* ordered InAs0.25P0.75 (Amm2), Se at the P position (Se(P)): ML-HSE06 (remark: further charges may be stable) trap level Et − Ev (+1/0) 1.10 eV
* ZnZrN2 (P3m1), Nb at the Zr position (Nb(Zr)): ML-r2SCAN with HSE06 band edges (remark: further charges may be stable) trap level Et − Ev (+1/0) 2.34 eV
* BaCaYSbO6 (F-43m), O vacancy: ML-DD-RSH-CAM (remark: further charges may be stable) trap level Et − Ev (+1/0) 3.83 eV
* BaY2CoO5 (P2_1/c), N at the O position (N(O)): ML-HSE06 (remark: further charges may be stable) trap level Et − Ev (+1/0) 0.93 eV
* ordered ZnTe0.5Se0.5 (Cm), Mn at the Zn position (Mn(Zn)): ML-HSE06 (remark: further charges may be stable) trap level Et − Ev (+1/0) 0.01 eV
* Cr2B9P13 (P3m1), Dy at the Cr position (Dy(Cr)): ML-r2SCAN+rVV10 with HSE06 band edges (remark: further charges may be stable; 4f levels left out) trap level Et − Ev (+1/0) 0.07 eV
* MgGeO3 (Pbca), Sn at the Ge position (Sn(Ge)): ML-HSE06 (remark: further charges may be stable) trap level Et − Ev (+1/0) 0.85 eV
* ordered Ge0.5Si0.5C (P3m1), Si self-interstitial (Si(i)): ML-DD-RSH-CAM (remark: further charges may be stable) trap level Et − Ev (+1/0) 2.47 eV